Machine-learning estimates, not calculations

At the ML-estimated r²SCAN+rVV10 level, F-43m CdTe(100) on P21/c Ag2SiS3(001) shows an ideal work of separation of 0.63 J/m2.

According to ML-estimated r²SCAN+rVV10, Pnnm RuSb2(110)/Pnma CaSnO3(100) has an ideal work of separation of 0.95 J/m2.